Surrogate-model predictions

surrogate DFT-HSE06 gives a rhenium–lanthanum defect pair (Re_{Hf}–La_{Hf}) in monoclinic HfO2 a pair binding energy for (La_{Hf}–Re_{Hf})^+2 formed from La_{Hf}^-1 + Re_{Hf}^+3 (positive means attraction) of 0.89 eV.